{"formula": "a-SiO2 with an Ag3Ru overlayer", "xc": "ML-r2SCAN meta-GGA", "remark": "a learned potential made the glass; this method failed a lab check", "effective work function [eV]": 4.02}
{"formula": "a-As-Se-Ge (37 at.% Se and 14 at.% Ge, balance As)", "xc": "ML-r2SCAN meta-GGA", "remark": "a learned potential made the glass", "static dielectric constant": 12.0}
{"formula": "FeSnGa", "sg": "P-3m1, No. 164", "xc": "ML-r²SCAN, quasi-harmonic to first order", "mean linear thermal expansion at 300 K by r2SCAN [10⁻⁶/K]": 16.9}
{"formula": "Na3TiP2", "sg": "C2/m, No. 12", "xc": "ML-r²SCAN+rVV10", "shear modulus [GPa]": 14.7}
{"formula": "RbGdTe2O8", "sg": "C2/c", "case": "(100) surface", "xc": "ML-r2SCAN meta-GGA", "surface energy [J/m²]": 0.64}
{"formula": "film of a-Sc0.6Hf0.4O1.03N0.44 on GaN", "xc": "ML-r²SCAN with hybrid band edges", "remark": "a learned potential made the glass; this method failed a lab check", "electron barrier [eV]": 1.11}
{"formula": "K3B2Te12Pd3S3", "sg": "P4/nbm, No. 125", "xc": "ML-HSE06 hybrid DFT", "estimated band gap [eV]": 0.73}
{"formula": "TmMg3Pt2", "sg": "P-62m, No. 189", "xc": "ML-r2SCAN meta-GGA", "formation energy [eV per atom]": -0.86}